Surrogate-model predictions

Formula; Theory; Remark; Ideal work of separation [J/m2]
film of BaAgP (0001) (P6₃/mmc) on Li₂PdO₂ (001) (Immm); estimated r2SCAN+rVV10; -; 0.75
film of Sb₂Te (0001) (P-3m1) on NbRu (110) (P4/mmm); estimated r2SCAN+rVV10; -; 2.13
Fm-3m Ir(111) on P3221 SiO2(01-11); estimated r2SCAN+rVV10; this method failed a lab check: work of separation; 1.82
film of Ru (0001) (P6₃/mmc) on TaO₂ (110) (P4₂/mnm); estimated r2SCAN+rVV10; -; 2.24
film of Zr₂Si (101) (I4/mcm) on Ar (111) (Fm-3m); estimated r2SCAN+rVV10; this method failed a lab check: work of separation; 0.18
Fd-3m YPt2(111) on P63/mmc Mg(0001); estimated r2SCAN+rVV10; -; 2.98
Cmcm HfGe2(021) on Immm Nb3B4(001); estimated r2SCAN+rVV10; -; 3.56
film of TiSe₂ (0001) (P-3m1) on MgV₂O₆ (10-1) (C2/m); estimated r2SCAN+rVV10; this method failed a lab check: work of separation; 0.29
Cmcm Pd3S(111) on I4/mmm In(101); estimated r2SCAN+rVV10; -; 2.78
P4/mmm MnIr(110) on Fd-3m MgSc2S4(100); estimated r2SCAN+rVV10; this method failed a lab check: work of separation; 1.85
film of NiSb (10-10) (P6₃/mmc) on Ge₂ON₂ (100) (Cmc2₁); estimated r2SCAN+rVV10; this method failed a lab check: work of separation; 1.7
film of Ti₅Se₄ (100) (I4/m) on ThO₂ (110) (Fm-3m); estimated r2SCAN+rVV10; this method failed a lab check: work of separation; 0.69
film of HfO₂ (110) (Fm-3m) on ScAlO₃ (001) (Pnma); estimated r2SCAN+rVV10; -; 2.29
film of ScAl₃ (100) (Pm-3m) on Ir₃Ge₇ (100) (Im-3m); estimated r2SCAN+rVV10; -; 2.61
P-3m1 CaZn2As2(10-11) on P63mc PbI2(0001) [4H polytype]; estimated r2SCAN+rVV10; -; 0.24
film of LaCuO₃ (11-20) (R-3c) on HfMo₂ (100) (Fd-3m); estimated r2SCAN+rVV10; -; 5.2
film of TaSi₂ (10-11) (P6₄22) on Hf (10-10) (P6₃/mmc); estimated r2SCAN+rVV10; -; 4.22
film of ZrSi (111) (Cmcm) on ThGe (100) (Fm-3m); estimated r2SCAN+rVV10; -; 2.06
P6222 NbSi2(0001) on R-3m Sb2Te3(0001); estimated r2SCAN+rVV10; this method failed a lab check: work of separation; 1.02
film of Gd₂BiO₂ (001) (I4/mmm) on CuGaS₂ (110) (I-42d); estimated r2SCAN+rVV10; this method failed a lab check: work of separation; 2.24
film of TaTe₂ (20-1) (C2/m) on WC (10-11) (P-6m2); estimated r2SCAN+rVV10; -; 1.35
film of NiS (11-20) (R3m) on AgBr (100) (Fm-3m); estimated r2SCAN+rVV10; this method failed a lab check: work of separation; 0.58
film of NdCd (100) (Pm-3m) on LaBi (100) (Fm-3m); estimated r2SCAN+rVV10; -; 1.34
I4/mmm In(001) on R-3m CsICl2(12-32); estimated r2SCAN+rVV10; this method failed a lab check: work of separation; 0.71